Output of a DFT surrogate for possibly hypothetical materials (not first-principles results):

ML-HSE run on CuAlO₂ in P6₃/mmc, nitrogen-for-oxygen substitution (remark: further charges may be stable) finished: (−1/0) level relative to the valence band maximum = 0.71 eV
ML-DD-RSH-CAM run on BaAl₄Se₇ in Pmn2₁, selenium-on-aluminum antisite (remark: further charges may be stable) finished: (−1/0) level relative to the valence band maximum = 1.37 eV
ML-HSE run on MgHgTe₂ in P4̄m2, missing mercury atom (remark: further charges may be stable) finished: (−1/0) level relative to the valence band maximum = 0.50 eV
ML-DD-RSH-CAM run on SrZr(PO4)2 in P-1, Ni on Zr's site (remark: further charges may be stable) finished: (−1/0) level relative to the valence band maximum = 2.13 eV
ML-r2SCAN with HSE06 band edges run on Na₂Mn₂Se₃ in C2/c, missing sodium atom (remark: further charges may be stable) finished: (−1/0) level relative to the valence band maximum = 0.57 eV
ML-r2SCAN with HSE06 band edges run on CsCdP₃O₉ in Pnma, palladium-for-cadmium substitution (remark: further charges may be stable) finished: (−1/0) level relative to the valence band maximum = 4.77 eV
ML-r2SCAN+rVV10 with HSE06 band edges run on RbCdBr₃ in P6₃/mmc, lithium-for-cadmium substitution (remark: further charges may be stable) finished: (−1/0) level relative to the valence band maximum = 1.06 eV
ML-HSE run on BiScTe₃ in R3m, potassium-for-scandium substitution (remark: further charges may be stable) finished: (−1/0) level relative to the valence band maximum = 0.00 eV
ML-DD-RSH-CAM run on InGaP2 in R3m, Mg on In's site (remark: further charges may be stable) finished: (−1/0) level relative to the valence band maximum = 0.03 eV
ML-r2SCAN with HSE06 band edges run on HgInGaO₄ in Imma, missing mercury atom (remark: further charges may be stable) finished: (−1/0) level relative to the valence band maximum = 0.90 eV
ML-r2SCAN+rVV10 with HSE06 band edges run on Li₃TlTe₂S₄ in I4₁md, nitrogen-for-tellurium substitution (remark: further charges may be stable) finished: (−1/0) level relative to the valence band maximum = 0.66 eV
ML-r2SCAN+rVV10 with HSE06 band edges run on WO₂Cl₂ in Pmc2₁, chlorine self-interstitial (remark: further charges may be stable) finished: (−1/0) level relative to the valence band maximum = 2.57 eV
ML-r2SCAN with HSE06 band edges run on AlNbO₄ in C2/m, tantalum-for-niobium substitution (remark: further charges may be stable) finished: (−1/0) level relative to the valence band maximum = 5.01 eV
ML-r2SCAN with HSE06 band edges run on Zn₂SnO₄ in Imma, lithium-for-zinc substitution (remark: further charges may be stable) finished: (−1/0) level relative to the valence band maximum = 0.65 eV
ML-r2SCAN with HSE06 band edges run on sperrylite (PtAs₂), aluminum-for-arsenic substitution (remark: further charges may be stable) finished: (−1/0) level relative to the valence band maximum = 0.07 eV
ML-r2SCAN+rVV10 with HSE06 band edges run on Ag₂SbPS₄ in Cm, oxygen-for-sulfur substitution (remark: further charges may be stable) finished: (−1/0) level relative to the valence band maximum = 1.71 eV
ML-DD-RSH-CAM run on ScAsS3 in Pnma, Cr on As's site (remark: further charges may be stable) finished: (−1/0) level relative to the valence band maximum = 1.16 eV
ML-r2SCAN with HSE06 band edges run on Na₂LiInPN in P2₁/c, missing phosphorus atom (remark: further charges may be stable) finished: (−1/0) level relative to the valence band maximum = 1.52 eV
ML-r2SCAN with HSE06 band edges run on NaTl3SiO4 in I41/a, Tl on Si's site (remark: further charges may be stable) finished: (−1/0) level relative to the valence band maximum = 0.79 eV
ML-r2SCAN with HSE06 band edges run on K₂HgSnSe₄ in I4̄2m, potassium-on-tin antisite (remark: further charges may be stable) finished: (−1/0) level relative to the valence band maximum = 0.84 eV
ML-HSE run on Sr₂InNbO₆ in P2₁/c, ruthenium-for-niobium substitution (remark: further charges may be stable) finished: (−1/0) level relative to the valence band maximum = 2.01 eV
ML-r2SCAN+rVV10 with HSE06 band edges run on Ag2BeSnSe4 in I-4, In on Sn's site (remark: further charges may be stable) finished: (−1/0) level relative to the valence band maximum = 0.06 eV
ML-r2SCAN with HSE06 band edges run on Bi₂Mg₄O₉ in P3̄c1, carbon-for-bismuth substitution (remark: further charges may be stable) finished: (−1/0) level relative to the valence band maximum = 1.77 eV
ML-r2SCAN+rVV10 with HSE06 band edges run on RbHfAsSe in P21/m, I on Se's site (remark: further charges may be stable) finished: (−1/0) level relative to the valence band maximum = 1.21 eV